Ta0.7La0.3O1.34N0.57/GaN stack by ML-r2SCAN with hybrid band edges (remark: a learned potential made the glass; this method failed a lab check) → electron barrier height 0.88 eV
Ba2 Mo1 O8 U1 (P-1), (11-2) facet by ML-r2SCAN → ionization potential 6.38 eV
MoNi on amorphous HfO2 by ML-r2SCAN (remark: a learned potential made the glass; this method failed a lab check) → effective gate work function φ_m,eff 4.14 eV
Ti3FeRuO7 (I4mm) by ML-r2SCAN+U → ΔH_f -2.57 eV/atom
B1 Ga1 N2 (R3m), (11-20) facet by ML-r2SCAN → ionization potential 5.62 eV
amorphous Si69Y11P10Al10 oxide by ML-r2SCAN+rVV10 (remark: a learned potential made the glass) → mass density 2.61 g/cc
Ge7 Mn2 Nd2 Zn4 (P4/mmm) by ML-r2SCAN → compression modulus 76 GPa
interface of In0.1875Al0.125Ga0.6875As0.125P0.875 with Ga0.5625In0.4375P grown on In0.375Al0.625As(001) by ML-HSE06 with spin–orbit coupling (remark: this method failed a lab check) → valence band discontinuity ΔE_v (positive if higher in the first layer) 0.08 eV
LuRhF6 (R-3) by ML-HSE06 → estimated energy band gap 4.37 eV
Au2 Ga1 Mg1 Pd1 (I-4m2) by ML-r2SCAN → estimated energy band gap 0.00 eV
Bi2NiTiO6 (R3) by ML-r2SCAN → r2SCAN electronic dielectric constant 6.48
Al4 Ge1 O8 (C2/m), neutral O monovacancy (VO), O-rich limit by ML-r2SCAN → formation enthalpy 5.76 eV
Co4 Ta1 Ti3 (R-3m) by ML-r2SCAN → bare plasma frequency ω_pl 3.45 eV
Ag5(GaCl4)Cl4 (I-4) by ML-r2SCAN → hole mass 3.6 m₀
lithium nitride (Li3N) (P3) by ML-r2SCAN → estimated energy band gap 1.55 eV
amorphous Zr73Si15Hf12 oxynitride with 29% N by ML-r2SCAN (remark: a learned potential made the glass) → dielectric constant κ (static) 23.3